Q: What does ML-r2SCAN give for the Mg-Ag-Pd compound MgAg3Pd5 (#166)?
A: The E_coh is 3.66 eV/atom.

Task: estimate the ML-r2SCAN result for Al1 As2 S1 Ti4 (#187).
Answer: average sound velocity 4.35 km/s

Q: What does ML-r2SCAN+rVV10 with HSE06 band edges give for a cubic Fe(110) contact to trigonal Cs2PtC2(10-10) (remark: this method failed a lab check)?
A: The Φ_Bp is 0.17 eV.

Task: estimate the ML-r2SCAN+rVV10 result for trigonal Si3N4(10-10) covered by tetragonal AlInP2(100) [zincblende (110)].
Answer: interface dipole (ID) 0.00 eV

Q: What does ML-r2SCAN give for the Nb-Ni-Ru compound Nb6NiRu (#200)?
A: The cohesive energy including spin-orbit coupling is 6.28 eV/atom.

Task: estimate the ML-r2SCAN shifted to the HSE06 gap result for Fe1 Ge1 Se1 (#14).
Answer: RI (long-wavelength limit) 4.28

Task: estimate the ML-r2SCAN result for the nickel indium phosphide Ni2InP (#115).
Answer: imaginary dielectric function ε_2 (interband only) at 0.75 eV 29.2

Q: What does ML-r2SCAN+SOC give for H1 S4 Si3 (#12)?
A: The CB spin-splitting coefficient α is 0.0000 eV Å.

Q: What does ML-r2SCAN give for the (111) face of ordered ZnSeTe3 (#14) (from the bulk band edges)?
A: The electron affinity is 4.37 eV.

Task: estimate the ML-r2SCAN result for Rh2Au3Zn4 (P-3m1).
Answer: imaginary dielectric function ε_2 (interband only) at 5 eV 7.22

Q: What does ML-r2SCAN+rVV10 and r2SCAN give for HgMgTeSe (C2)?
A: The max. longitudinal piezo coefficient e is 0.26 C/m2.

Q: What does ML-r2SCAN give for the Sr-Ga-Zn compound Sr2Ga5Zn4 (#69)?
A: The lowest principal unscreened plasma frequency is 3.76 eV.

Task: estimate the ML-r2SCAN result for Ba3 Ca12 Mo16 O48 Rb1 (#47).
Answer: density ρ 5.55 g/cm3

Task: estimate the ML-r2SCAN+rVV10 result for As1 Li1 Se2 (#166).
Answer: energy separation to the next conduction band 1.05 eV

Q: What does ML-r2SCAN give for the vanadium zinc germanide V12Zn3Ge (#47)?
A: The N(E_F) is 0.97 per eV per atom.

Q: What does ML-r2SCAN+rVV10 give for the (101) face of germanium oxide (#122)?
A: The estimated E_g,surf is 2.97 eV.

Q: What does ML-r2SCAN+SOC give for Na1 O2 P1 Pa2 S8 W1 (#14)?
A: The SOC-corrected r2SCAN band gap is 0.83 eV.

Q: What does ML-r2SCAN give for the In-Al compound In2Al (#15)?
A: The average imaginary part of the interband relative permittivity (800–2500 nm) is 86.0.

Q: What does ML-r2SCAN+rVV10 give for the lanthanum yttrium antimonide La3YSb4 (#65)?
A: The elastic modulus c11 is 118 GPa.

Task: estimate the ML-r2SCAN result for the Sr-Zn-In compound SrZn2In (#51).
Answer: imaginary dielectric function ε_2 (interband only) at 3 eV 10.7

Task: estimate the ML-r2SCAN result for the Ag-In-Ga compound AgIn2Ga (#123).
Answer: DOS at E_F 0.350 per eV per atom

Task: estimate the ML-r2SCAN result for the lithium copper molybdenum oxide Li15CuMo8O32 (#166).
Answer: density ρ 3.75 g/cm3

Task: estimate the ML-r2SCAN result for the zinc hafnium phosphide ZnHfP2 (#122).
Answer: band gap pressure coefficient -21 meV/GPa

Task: estimate the ML-r2SCAN result for the Sc-Au-Zn compound Sc3Au2Zn (#164).
Answer: position of the reflectivity dip 495 nm

Q: What does ML-r2SCAN give for the hafnium zirconium niobium nitride Hf2Zr3NbN6 (#12)?
A: The imaginary dielectric function ε_2 (interband only) at 1 eV is 42.7.

Q: What does ML-r2SCAN+rVV10 give for H3 K2 Na1 S12 (#198)?
A: The net magnetic moment μ is 0.000 μB per atom.

Task: estimate the ML-r2SCANh result for the copper mercury manganese oxide CuHgMn2O6 (#12).
Answer: estimated smallest direct band-gap energy E_g,dir 2.54 eV

Q: What does ML-r2SCAN give for Co4 Ga11 In2 La2 Mg8 (#1)?
A: The L* is 81.8.

Q: What does ML-r2SCAN with HSE06's shift give for a-Si–La–B–O (28.5 at.% Si, 4.5 at.% La, 1.4 at.% B and 65.7 at.% O) (remark: a learned potential made the glass; this method failed a lab check)?
A: The n (λ = 633 nm) is 1.548.

Q: What does ML-r2SCAN shifted to the HSE06 gap give for Ge1 Na1 P1 (#194)?
A: The ordinary-ray index of refraction at a wavelength of 589 nm is 3.96.

Q: What does ML-r2SCAN shifted to the HSE06 gap give for the nickel mercury fluoride NiHgF4 (#12)?
A: The estimated excess of the optical onset over the energy gap is 0.977 eV.

Task: estimate the ML-r2SCAN+U+rVV10 result for MnF4 (P21/c).
Answer: magnon bandwidth W 3.0 meV